Compound  Symmetry  System  Theory  Remark  Result
thorium titanium chromium carbide Th3Ti3Cr3C5  #216  neutral carbon-site vacancy, C-rich  ML-r2SCAN  -  formation energy E_f 1.82 eV
rubidium lanthanum copper selenide RbLa2CuSe4  #63  (001) face  ML-r²SCAN+rVV10  -  E_vac − E_VBM 4.51 eV
amorphous Hf59B28Zr9La4 oxynitride with 60% N  -  -  ML-r²SCAN+rVV10  a learned potential made the glass  mass per unit volume 7.90 g/cc
Al2MgGeN4  #7  -  ML-r2SCAN  -  ΔH_f -1.18 eV per atom
Fe2Bi9Si4O24  C2/m  -  ML-r²SCAN+U  -  ΔH_f -1.96 eV per atom
amorphous tantalum-bismuth-selenium (34 at.% Ta, 9 at.% Bi and 57 at.% Se)  -  -  ML-r2SCAN  a learned potential made the glass  ε_s 19.6
Ti2CCl2–monolayer BiOI interface  -  -  ML-r²SCAN+rVV10  -  unrelaxed work of separation W_sep 0.23 J m⁻²
PbHf0.75Ge0.25O3/KTaO3 on PrScO3(001)  -  -  an ML model of a dielectric-dependent hybrid+SOC  this method failed a lab check  valence band offset of PbHf0.75Ge0.25O3 with respect to KTaO3 0.83 eV
thorium vanadium tin carbide Th3V5SnC3  #2  -  ML-PBEsol  -  rigidity modulus 57 GPa
WC(10-10)/HfS2(0001) contact  -  -  ML-r²SCAN+rVV10 with HSE06 band edges  this method failed a lab check  electron barrier height 0.57 eV
a-Al-Ta-Si-Mg-O (cation ratio Al:Ta:Si:Mg = 42:28:26:4)  -  -  ML-r2SCAN  a learned potential made the glass  estimated energy gap including band tails 3.82 eV
lanthanum gallium oxide LaGa3O6  #61  -  ML-r²SCANh  without LO-TO splitting  highest Γ-point phonon frequency 806 1/cm
Sn3ThPd2PbO12  #198  (100) face  ML-r2SCAN  -  E_vac − E_VBM 5.53 eV
Si3Ag2Te2Se4  #4  -  ML-HSEsol  without LO-TO splitting  highest Γ-point phonon frequency 504 1/cm
NbC(100)–monolayer PtTe2 interface  -  -  ML-r²SCAN+rVV10  -  unrelaxed work of separation W_sep 0.88 J m⁻²
GaV2Mn2HfLi3O12  #74  -  ML-r²SCAN+U  -  rigidity modulus 61 GPa
Os(0001) on LiF(001) (rock salt structure)  -  -  ML-r²SCAN+rVV10  this method failed a lab check  interfacial work of separation 0.39 J m⁻²
FeH2Br5  #11  -  ML-r²SCAN+U+rVV10  without LO-TO splitting  highest Γ-point phonon frequency 1802 1/cm
dibarium titanate (Ba2TiO4)  #14  substitutional potassium impurity at the barium site, growth conditions giving the lowest defect formation energy  ML-r²SCAN with HSE06 band edges  further charges may be stable  defect formation energy at mid-gap -0.63 eV
europium aluminum fluoride EuAlF6  #225  -  ML-HSE06  -  estimated E_g 4.99 eV
Er5Ga3 on diamond(111)  -  -  ML-r²SCAN with HSE06 band edges  this method failed a lab check; 4f levels left out  electron barrier height 4.04 eV
Sr2As2TeO9  #2  -  ML-HSE06  -  estimated E_g 4.95 eV
CdS  P63mc  (11-20) surface  ML-r2SCAN  -  E_vac − E_VBM 6.28 eV
TiC(100)–monolayer MoSi2N4 interface  -  -  ML-r²SCAN+rVV10 with HSE06 band edges  this method failed a lab check  electron barrier height 0.77 eV